Formula	Symmetry	Theory	Result
cubic Al₈SbN₇	F4̄3m, #216	ML-DFT (r2SCAN)	largest shear d 2.8 pC/N
rhombohedral Na₂KBiBr₆	R3, #146	ML-r²SCAN+rVV10 shifted to the HSE06 gap	refractive index at long wavelengths 1.9